{"compound": "ScPd3(110) deposited on Sr3P4(010)", "method": "ML-r2SCAN+rVV10", "remark": "this method failed a lab check", "work of separation per unit area [J m⁻²]": 2.2}
{"compound": "CuPrSb2", "space_group": "P4/nmm", "system": "neutral vacant Cu site, in the copper-rich limit", "method": "ML-r2SCAN+rVV10", "E_form [eV]": 0.2}
{"compound": "SnAsPO6F2", "space_group": "C2/c", "method": "ML-r2SCAN+rVV10", "effective mass of electrons [m_0]": 0.6}
{"compound": "TbHoIn2Rh2", "space_group": "P-62m", "method": "ML-r2SCAN", "intrinsic resistivity at 300 K [μΩ cm]": 45}